Estimates, from a fitted model

Table. ML-estimated hardness [GPa].
YAlAu: 5.7
AlNi$_{0.74}$Cu$_{0.26}$: 3.0
Ta$_3$Ge$_4$: 8
SrGdAgS3: 2.1
Ta$_{0.9}$Hf$_{0.1}$N: 25
Ir2PdCe: 4.4
CaP: 4.2
Li0.56In1.44: 0.78
FeIrNiGe: 4.3
Zr$_2$TiAl$_{0.9}$In$_{0.1}$: 8.0
Fe$_2$CS: 7.5
IrBa$_2$: 1.3
BNH9C2: 1.3
SiSe: 2.4
Al$_{0.92}$Tl$_{0.08}$TiO$_3$ (R$\bar{3}$): 15
Ge$_2$CS (P6$_3$/mmc): 5.4
EuSmCu0.9Tl0.1S3: 2.2
MnVFeAs (Fm$\bar{3}$m): 5.9
Nb$_{2.69}$Sn$_{1.31}$: 5.5
Nb$_{0.3}$Pt$_{0.7}$ (Fm$\bar{3}$m): 4.3
CeCuAs$_2$: 3.6
Ti0.57V0.43C: 33
Mn$_3$S: 4.9
Fe$_{0.97}$Sb$_{1.99}$As$_{0.0196}$P$_{0.0004}$O$_4$: 2.6